Machine-learning estimates, not calculations

Crystal & Symmetry & System & Theory & Remark & Result \\
\hline
In0.5Ga0.5As, with In and Ga in alternate (001) planes (the real alloy is mostly random) & - & C on As's site next to interstitial K & ML-estimated HSE06 & - & pair binding energy at total charge 0 0.36 eV \\
HfZrO4 & Pc & first-neighbour pair formed by the F interstitial and one Mg atom in place of a host Hf atom, an ordered alloy & ML-predicted HSE06 & - & binding energy of the neutral pair 0.72 eV \\
wurtzite GaN & - & nearest-neighbor pair of a Be_Ga substitution and As substituting for Ga & surrogate HSE06 & - & binding energy for all-neutral constituents 2.64 eV \\
4H-SiC & P63mc & S_Si-Ti_Si complex & ML-estimated HSE06 & shallow levels aren't counted & position of the 0/-1 level above the VBM 2.9 eV \\
In2O3 & Ia-3 & Fe in interstitial configuration in the +4 charge state, bixbyite & ML-estimated HSE06 & - & rate-limiting migration barrier 1.11 eV \\
ZnSe & - & P in interstitial configuration with charge 0, zinc-blende & ML-HSE06 & - & energy barrier for diffusion (excluding formation) 0.74 eV \\
zinc-blende SiGe & - & first-neighbour pair formed by the Ge monovacancy and the C interstitial, an ordered alloy & ML-predicted HSE06 & shallow levels aren't counted & transition level for -1/-2 relative to the VBM 0.85 eV \\
monoclinic HfO2 & - & Ba on the Hf site next to Sr replacing a Hf atom & ML-estimated HSE06 & shallow levels aren't counted & position of the -2/-4 level above the VBM 2.27 eV \\